These calculated values have been blurred a little, so none is exact

zinc-blende GaAs (space group #216), magnesium replacing gallium adjacent to magnesium replacing gallium by approximate HSE06 => E$_{bind}$ for neutral pair from neutral constituents (isolated defects minus complex) -0.56 eV
hexagonal La2O3 (space group P-3m1), Si on La's site next to Sr on La's site by approximate HSE06 => E$_{bind}$ for neutral pair from neutral constituents (isolated defects minus complex) 4.61 eV
monoclinic HfO2 (space group P21/c), Si on Hf's site next to interstitial F by approximate HSE06 (remark: some electrons of Si_Hf–F_i(-3) may be the host's own; Si_Hf–F_i can rearrange into a lower defect; some electrons of Si_Hf(-2) may be the host's own; F_i can rearrange into a lower defect) => E$_{bind}$ for $\mathrm{Si_{Hf}}$′′ + $\mathrm{F_{i}}$′ ⇌ ($\mathrm{Si_{Hf}}$-$\mathrm{F_{i}}$)′′′ (isolated defects minus complex) 0.08 eV
β-Ga$_{2}$O$_{3}$ (space group #12), calcium replacing gallium adjacent to titanium replacing gallium by approximate HSE06 => E$_{bind}$ for $\mathrm{Ca_{Ga}}$′ + $\mathrm{Ti_{Ga}}^{•}$ ⇌ ($\mathrm{Ca_{Ga}}$-$\mathrm{Ti_{Ga}}$)$^{×}$ (isolated defects minus complex) 1.07 eV
α-Al$_{2}$O$_{3}$, calcium replacing aluminum adjacent to calcium replacing aluminum by approximate HSE06 => E$_{bind}$ for neutral pair from neutral constituents (isolated defects minus complex) 1.08 eV
4H-SiC (space group #186), phosphorus replacing carbon adjacent to phosphorus replacing silicon by approximate HSE06 => E$_{bind}$ for $\mathrm{P_{C}}^{•}$ + $\mathrm{P_{Si}}^{•}$ + 2 e⁻ ⇌ ($\mathrm{P_{C}}$-$\mathrm{P_{Si}}$)$^{×}$ (isolated defects minus complex) 0.89 eV
rhombohedral YOF (space group #166), diffusion of interstitial zirconium, rhombohedral, q = +4 by approximate r²SCAN (remark: In r2SCAN the search met a form with two or more host atoms on other elements' sites, 3.4 eV under the path's top; The lowest form's or the saddle's largest moves, in the smaller cell and then in HSE06, add up to over 0.8 Å, so HSE06's value is less sure) => energy barrier for migration within the (0 0 1) plane 3.95 eV
wurtzite GaN (space group #186), iron replacing gallium adjacent to magnesium replacing gallium by approximate HSE06 => E$_{bind}$ for p-type limit, E$_{F}$ = E$_{v}$ (isolated defects minus complex) 0.67 eV
cubic Y$_{2}$O$_{3}$, zirconium replacing yttrium by approximate HSE06 => (1-/0) thermodynamic transition level above the valence band edge 5.81 eV
monoclinic InGaZnO$_{4}$ (space group #10), tin replacing indium adjacent to a vacant zinc site, ordered alloy by approximate HSE06 (remark: Sn_In–v_Zn can rearrange into a lower defect) => E$_{bind}$ for $\mathrm{Sn_{In}}^{•}$ + $\mathrm{Va_{Zn}}$′′ ⇌ ($\mathrm{Sn_{In}}$-$\mathrm{Va_{Zn}}$)′ (isolated defects minus complex) 0.68 eV
monoclinic ZrO2 (space group P21/c), Ga on Zr's site next to Ge on Zr's site by approximate HSE06 => (3-/1-) thermodynamic transition level above the valence band edge 4.21 eV
bixbyite In$_{2}$O$_{3}$, fluorine replacing oxygen adjacent to germanium replacing indium by approximate HSE06 => E$_{bind}$ for neutral pair from neutral constituents (isolated defects minus complex) 0.11 eV
wurtzite AlN (space group P63mc), Be on Al's site next to Si on Al's site by approximate HSE06 => (0/1+) thermodynamic transition level above the valence band edge 0.76 eV
ZnTe (space group F-43m), Al on Zn's site next to a vacancy of Zn by approximate HSE06 => E$_{bind}$ for $\mathrm{Al_{Zn}}^{•}$ + $\mathrm{Va_{Zn}}$′′ ⇌ ($\mathrm{Al_{Zn}}$-$\mathrm{Va_{Zn}}$)′ (isolated defects minus complex) 0.87 eV
diamond cubic Si (space group Fd-3m), Pd on Si's site by approximate HSE06 => (0/1+) thermodynamic transition level above the valence band edge 0.37 eV
HfZrO4 (space group Pc), N on O's site next to Y on Hf's site, an ordered alloy by approximate HSE06 (remark: the host may rearrange around N_O–Y_Hf(+4); N_O–Y_Hf(+4) may not be converged; the host may rearrange around N_O(+5); N_O(+5) may not be converged) => E$_{bind}$ for $\mathrm{N_{O}}^{•••••}$ + $\mathrm{Y_{Hf}}$′ ⇌ ($\mathrm{N_{O}}$-$\mathrm{Y_{Hf}}$)$^{••••}$ (isolated defects minus complex) 0.98 eV
cubic Sc$_{2}$O$_{3}$, fluorine replacing oxygen adjacent to a vacant oxygen site by approximate HSE06 => (1+/2+) thermodynamic transition level above the valence band edge 3.96 eV
cubic MgO (space group #225), sodium replacing magnesium adjacent to sodium replacing magnesium by approximate HSE06 => E$_{bind}$ for n-type limit, E$_{F}$ = E$_{c}$ (isolated defects minus complex) -0.45 eV
Si2N2O (space group Cmc21), La migration by the interstitial mechanism, orthorhombic, charge +3 by approximate r²SCAN => energy barrier for migration along [0 0 1] 1.46 eV
c-BN, carbon replacing nitrogen adjacent to a vacant boron site by approximate HSE06 (remark: C_N–v_B(-3) may not be converged; C_N–v_B can rearrange into a lower defect; v_B(-3) may not be converged) => E$_{bind}$ for n-type limit, E$_{F}$ = E$_{c}$ (isolated defects minus complex) -2.97 eV
2H-WSe2 (space group P63/mmc), P on Se's site next to P on Se's site by approximate HSE06 (remark: P_Se–P_Se(-1) has its parts in two layers) => E$_{bind}$ for $\mathrm{P_{Se}}$′ + $\mathrm{P_{Se}}^{×}$ ⇌ ($\mathrm{P_{Se}}$-$\mathrm{P_{Se}}$)′ (isolated defects minus complex) -0.19 eV
low quartz (SiO$_{2}$), carbon replacing oxygen adjacent to nitrogen replacing oxygen by approximate HSE06 (remark: C_O–N_O(-1) has rearranged away from the named sites; C_O–N_O(-1) may not be converged; C_O–N_O(-3) may not be converged) => (3-/1-) thermodynamic transition level above the valence band edge 5.83 eV
beta-Si3N4 (space group P63/m), vacancy of Si next to interstitial O by approximate HSE06 (remark: v_Si–O_i can rearrange into a lower defect; v_Si can rearrange into a lower defect) => E$_{bind}$ for $\mathrm{Va_{Si}}^{×}$ + $\mathrm{O_{i}}^{•}$ + 2 h⁺ ⇌ ($\mathrm{Va_{Si}}$-$\mathrm{O_{i}}$)$^{•••}$ (isolated defects minus complex) 4.69 eV
zinc-blende CdTe, chlorine replacing tellurium adjacent to chlorine replacing tellurium by approximate HSE06 => E$_{bind}$ for p-type limit, E$_{F}$ = E$_{v}$ (isolated defects minus complex) 0.06 eV
tetragonal SnO$_{2}$ (space group #136), germanium–vacancy pair moving on the tin sublattice, rutile, q = -4 by approximate r²SCAN (remark: r2SCAN's barrier changed by -0.31 eV from the smaller supercell to the larger, so it may not be converged in the cell's size) => migration barrier for 3D diffusion 2.57 eV
cubic ZnS (space group #216), diffusion of interstitial nitrogen, zinc-blende, q = +1, unpaired electrons: 2 by approximate r²SCAN (remark: If the spin changes on the way, to 0 unpaired electrons, the barrier in r2SCAN could be as low as 1.32 eV; If the spin changes on the way, to 0 unpaired electrons, the barrier in HSE06 could be as low as 1.35 eV; In r2SCAN, in the smaller cell, this record's own spin lies at only 1.59 eV at the highest saddle of the path with 0 unpaired electrons) => migration barrier for 3D diffusion 1.95 eV
zircon-type ZrSiO$_{4}$, lanthanum replacing zirconium adjacent to phosphorus replacing silicon by approximate HSE06 => E$_{bind}$ for $\mathrm{La_{Zr}}^{×}$ + $\mathrm{P_{Si}}^{•}$ ⇌ ($\mathrm{La_{Zr}}$-$\mathrm{P_{Si}}$)$^{•}$ (isolated defects minus complex) 0.28 eV
zinc-blende ZnSe, selenium divacancy by approximate HSE06 => E$_{bind}$ for p-type limit, E$_{F}$ = E$_{v}$ (isolated defects minus complex) -1.1 eV
CuAu-I ordered InGaAs$_{2}$ (space group #115), sulfur replacing arsenic adjacent to tin replacing indium, ordered alloy by approximate HSE06 => E$_{bind}$ for neutral pair from neutral constituents (isolated defects minus complex) -0.73 eV
zinc-blende SiGe (space group F-43m), vacancy of Ge next to interstitial F, an ordered alloy by approximate HSE06 (remark: v_Ge–F_i(+1) can rearrange into a lower defect; v_Ge–F_i can rearrange into a lower defect) => (1-/1+) thermodynamic transition level above the valence band edge -0.08 eV
diamond (C), nitrogen substitutional adjacent to a silicon substitutional by approximate HSE06 => E$_{bind}$ for neutral pair from neutral constituents (isolated defects minus complex) 1.24 eV
diamond-cubic Ge, arsenic substitutional adjacent to a gallium substitutional by approximate HSE06 => E$_{bind}$ for neutral pair from neutral constituents (isolated defects minus complex) 1.3 eV